# Output of a DFT surrogate (not simulated directly)

NaZr5Al4 (space group I4/mmm), neutral Al vacancy, Al-rich by ML-r2SCAN+rVV10 → formation energy E_f 2.23 eV
Cs8Sb2Te (space group Immm), neutral Cs vacancy, Cs-rich by ML-r2SCAN+rVV10 → formation energy E_f 1.02 eV
SnPtCo4 (space group Cmcm), neutral Co vacancy, Co-rich by ML-r²SCAN → formation energy E_f 0.58 eV
ordered CuSe0.25S0.75 (space group Pmn21), neutral S vacancy, S-rich by ML-r²SCAN → formation energy E_f 0.99 eV
Sr4FeAgBi2 (space group P4/mmm), neutral Ag vacancy, Ag-rich by ML-r2SCAN+rVV10 → formation energy E_f 0.09 eV
C15H26O3S (space group P1), neutral S vacancy, S-rich by ML-r²SCAN → formation energy E_f 2.01 eV
YAgS4 (space group P4/nbm), neutral Ag vacancy, Ag-rich by ML-r²SCAN → formation energy E_f 0.39 eV
LaAlGe2O7 (space group P21/c), neutral O vacancy, O-rich by ML-HSE → formation energy E_f 3.32 eV